Properties predicted by machine learning

ML-GGA-PBEsol gives the (010) surface of NbFeO2 [Pmc21] a surface energy of 1.14 J/m2.